an ML model of a dielectric-dependent hybrid + SOC gives the La0.5Bi0.5LuO3/LaAl0.5Ga0.5O3 heterojunction, pseudomorphic on SrSnO3(001) (remark: this method failed a lab check) a valence band lineup (first layer measured from the second layer) of 0.89 eV.
ML-r2SCAN gives technetium in copper at 550 K a grain boundary segregation free energy of -0.30 eV.
ML-r2SCAN gives GaRhCl6 (R-3) (remark: without LO-TO splitting) a highest Γ-point phonon frequency of 356 cm-1.
ML-r2SCAN gives Hf as a dilute alloying solute in hexagonal close-packed molybdenum a ΔH_sol (elemental solute reference) of -0.17 eV.
ML-r2SCAN predicts that Ni2PrRh (#38) has a formation energy from the elements of -0.31 eV per atom.
ML-r²SCAN with HSE06's shift predicts that amorphous (Al2O3)0.236(ZrO2)0.324(HfO2)0.324(Nb2O5)0.115 (remark: a learned potential made the glass; this method failed a lab check) has an estimated Tauc band gap of 4.49 eV.
ML-r2SCAN gives RbRa4F10 (P3m1) an estimated E_gap of 0.00 eV.
ML-r²SCAN+rVV10 predicts that Pt(100)/1L antimonene has a work of separation without relaxation of 2.43 J/m².